Estimates from a network trained on simulations (not calculations)

When LuZn3Re6SeO25 in P-3m1 is calculated with ML-HSE06, the predicted electronic band gap is 1.9 eV.

We ran ML-GW (G0W0 from HSE06) on Sc3Cu2Zn2P4 in P-3m1 and found that its predicted electronic band gap is 0.1 eV.